Surrogate-model predictions

| formula | space group | system | functional | remark | result |
|---|---|---|---|---|---|
| 4H-SiC | - | pair made of a bismuth dopant on a carbon site and a boron dopant on a silicon site | ML-estimated HSE | - | binding energy ((B_Si-Bi_C)^{2+} from B_Si^{0} + Bi_C^{2+}, positive if bound) 2.42 eV |
| monoclinic ZrO2 | P21/c | Sc on Zr's site next to W on Zr's site | ML-estimated HSE | shallow levels aren't counted | trap depth Ec − Et (2+/+) 4.96 eV |
| monoclinic Ga2O3 | - | pair made of a molybdenum dopant on a gallium site and an aluminum dopant on a gallium site | ML-estimated HSE | - | binding energy ((Al_Ga-Mo_Ga)^{2+} from Al_Ga^{0} + Mo_Ga^{2+}, positive if bound) -0.04 eV |
| o-HfO2 | Pca2_1 | pair made of a fluorine dopant on an oxygen site and a boron dopant on a hafnium site | ML-estimated HSE | shallow levels aren't counted | trap level Et − Ev (+/0) 0.91 eV |
| theta-Al2O3 | C2/m | P on Al's site next to Re on Al's site | surrogate HSE | - | binding energy (Fermi level in the middle of the gap, positive if bound) -0.49 eV |
| rutile (TiO2) | - | pair made of a vacant titanium site and an arsenic dopant on a titanium site | ML-predicted HSE | shallow levels aren't counted | trap level Et − Ev (3-/5-) 2.98 eV |
| 2H-WSe2 | P6_3/mmc | pair made of a lanthanum dopant on a tungsten site and a fluorine dopant on a selenium site | ML-HSE | shallow levels aren't counted | trap level Et − Ev (-/2-) 1.27 eV |
| alpha-quartz SiO2 | - | pair made of a zinc dopant on a silicon site and a boron dopant on a silicon site | estimated HSE | - | binding energy ((B_Si-Zn_Si)^{3-} from B_Si^{-} + Zn_Si^{2-}, positive if bound) -1.76 eV |
| 2H-AlN | - | pair made of interstitial sodium and interstitial hydrogen | surrogate HSE | - | binding energy ((H_i-Na_i)^{0} from H_i^{-} + Na_i^{+}, positive if bound) 0.93 eV |
| HfZrO4 | Pc | K on Zr's site next to interstitial O, an ordered alloy | ML-predicted HSE | - | binding energy ((K_Zr-O_i)^{2+} from K_Zr^{0} + O_i^{2+}, positive if bound) 1.46 eV |
| diamond-cubic Ge | - | pair made of a vacancy and zinc at a substitutional site | ML-predicted HSE | shallow levels aren't counted | trap level Et − Ev (2-/3-) 0.64 eV |
| bixbyite In2O3 | - | pair made of a titanium dopant on an indium site and a sodium dopant on an indium site | ML-estimated HSE | shallow levels aren't counted | trap depth Ec − Et (+/0) 2.12 eV |